Estimated by a model fitted to DFT

crystal & functional & remark & result \\
\hline
Au(001)/NbN(110) interface & ML-r²SCAN+rVV10 & this method has passed no lab check, and failed one on pairs that react & reversible work per unit area to separate the interface into two free surfaces 2.5 J m-2 \\
Pnma Ir3Si4(100)/P4/mbm YB4(100) interface & ML-r²SCAN+rVV10 & - & work per unit area to separate the interface into two free surfaces 3.1 J m-2 \\
P-3m1 Ti2O(10-10)/P6_3/mmc Hf3Al3C5(0001) interface & ML-r²SCAN+rVV10 & - & work per unit area to separate the interface into two free surfaces 3.8 J m-2 \\
Fm-3m ThN(100) on Cmcm ZrSi2(021) & ML-r²SCAN+rVV10 & - & work per unit area to separate the interface into two free surfaces 2 J m-2 \\
Im-3m Ta(100)/P6_222 NbGe2(10-10) interface & ML-r²SCAN+rVV10 & - & work per unit area to separate the interface into two free surfaces 4.2 J m-2 \\
Os(0001)/B-terminated TaB2(0001) interface & ML-r²SCAN+rVV10 & this method has passed no lab check, and failed one on pairs that react & reversible work per unit area to separate the interface into two free surfaces 4.3 J m-2 \\
I4/mmm In(101)/Cmcm Ta3N5(110) interface & ML-r²SCAN+rVV10 & this method failed a lab check: work of separation & work per unit area to separate the interface into two free surfaces 0.9 J m-2 \\
Pbam Ti9Se2(010)/Pnma CaTiO3(010) interface & ML-r²SCAN+rVV10 & this method failed a lab check: work of separation & work per unit area to separate the interface into two free surfaces 2 J m-2 \\